ScIr6In6 (space group Immm) was studied in ML-r2SCAN meta-GGA, where its spin polarization of the current equals 9 %.
rhombohedral TbIr₁₂B₆ (space group #166) was studied in ML-r2SCAN meta-GGA (remark: 4f moments left out), where its spin polarization of the current equals 10 %.
Within ML-r2SCAN+rVV10, the yttrium chromium antimonide Y$_6$CrSb$_2$ (space group P$\bar{6}$2m, hexagonal) is found to have a spin polarization of the current of 20 %.
Within ML-r2SCAN meta-GGA, the titanium iridium oxide TiIrO$_4$ (space group I4$_1$/amd, tetragonal) is found to have a spin polarization of the current of -44 %.
La$_6$CoB$_2$Mo$_6$Ru (space group Cmmm, orthorhombic) was studied in ML-r2SCAN meta-GGA, where its spin polarization of the current equals 1 %.
Hf$_{24}$Cu$_3$Ge$_2$Pt$_3$ (space group R$\bar{3}$m, rhombohedral) was studied in ML-r2SCAN meta-GGA, where its spin polarization of the current equals 2 %.
Within ML-r2SCAN+rVV10, the copper aluminum telluride Cu$_5$Al$_2$Te$_2$ (space group Cmce, orthorhombic) is found to have a spin polarization of the current of 7 %.
Within ML-r2SCAN meta-GGA, intermetallic TiCo$_9$Zn$_2$ (space group P4/mmm, tetragonal) is found to have a spin polarization of the current of 43 %.
intermetallic Al$_9$Zn$_3$Ga$_6$Fe$_2$ (space group R3m, rhombohedral) was studied in ML-r2SCAN meta-GGA, where its spin polarization of the current equals 17 %.
the scandium cobalt aluminum boride Sc$_2$Co$_5$AlB$_2$ (space group P4/mbm, tetragonal) was studied in ML-r2SCAN meta-GGA, where its spin polarization of the current equals 14 %.
FeS$_4$Pd (space group Cmmm, orthorhombic) was studied in ML-r2SCAN meta-GGA, where its spin polarization of the current equals 15 %.
Within ML-r2SCAN meta-GGA, intermetallic Ti$_9$Mn$_3$In$_2$Pt$_9$ (space group Fddd, orthorhombic) is found to have a spin polarization of the current of 2 %.
intermetallic GdMn$_2$ (space group Fd$\bar{3}$m, cubic) was studied in ML-r2SCAN meta-GGA, where its spin polarization of the current equals 9 %.
FeNiHf (space group I4mm) was studied in ML-r2SCAN meta-GGA, where its spin polarization of the current equals 33 %.
CaNi$_4$AsP$_2$ (space group P4/mmm, tetragonal) was studied in ML-r2SCAN meta-GGA, where its spin polarization of the current equals 19 %.
the scandium manganese carbide Sc$_3$Mn$_{11}$C$_4$ (space group Pcca, orthorhombic) was studied in ML-r2SCAN meta-GGA, where its spin polarization of the current equals 6 %.